Properties predicted by machine learning for materials that may not exist:

formula & symmetry & theory & transverse wave speed cT [km/s] \\
\hline
triclinic C₂₆H₂₈N₆ & P-1, No. 2 & ML-r2SCAN+rVV10 & 2.02 \\
triclinic C₁₆H₂₀LiO₁₀ & P-1, No. 2 & ML-r2SCAN+rVV10 & 2.17 \\
monoclinic Ga₂ZnLa₂ & C2/m, No. 12 & ML-r²SCAN & 2.28 \\
WCr3 & Fm-3m & ML-r²SCAN & 3.54 \\
orthorhombic MgGe & Pnma, No. 62 & ML-r²SCAN & 2.68 \\
hexagonal ScSi₂ & P6₃/mmc, No. 194 & ML-r²SCAN & 4.19 \\
tetragonal Ag₉Mg & P4/mmm, No. 123 & ML-r²SCAN & 1.73 \\
Zn4SnPbSe8 & I-42m & ML-r²SCAN & 1.91 \\
monoclinic Mg₄Al₂SiMoN₈ & P2₁, No. 4 & ML-r²SCAN & 4.90 \\
orthorhombic In₂AgSc & Cmcm, No. 63 & ML-r²SCAN & 2.00 \\
tetragonal Sc₅SiTe₂ & I4/mmm, No. 139 & ML-r2SCAN+rVV10 & 3.00 \\
Ho6Ni2Ge & Immm & ML-r²SCAN & 1.70 \\
ScRhRuIn & F-43m & ML-r²SCAN & 2.84 \\
rhombohedral Sn₄ZnTe₅ & R-3m, No. 166 & ML-r2SCAN+rVV10 & 2.07 \\
cubic Mn₄ZnS₈ & F-43m, No. 216 & ML-r²SCAN & 2.82 \\
triclinic OsNi₂₃FeSe₂O₂₉ & P1, No. 1 & ML-r²SCAN & 3.29 \\
YInMoC2 & Imm2 & ML-r2SCAN+rVV10 & 3.22 \\
rhombohedral B₄As₃S & R-3m, No. 166 & ML-r2SCAN+rVV10 & 4.13 \\
tetragonal Ga₂VCo₅ & I4/mmm, No. 139 & ML-r²SCAN & 3.31 \\
BaCr2O4 & Pmmn & ML-r2SCAN+U & 3.08 \\
tetragonal Ga₂ZnNiBa & P4/mmm, No. 123 & ML-r²SCAN & 2.52 \\
tetragonal PtIn₂Ti₃ & P4/mmm, No. 123 & ML-r²SCAN & 2.77 \\
tetragonal ordered Hf₀.₅Ti₀.₅Zn₃ & P4/mmm, No. 123 & ML-r²SCAN & 2.27 \\
tetragonal AlGaAc₂O₆ & P4/mmm, No. 123 & ML-r²SCAN & 3.70 \\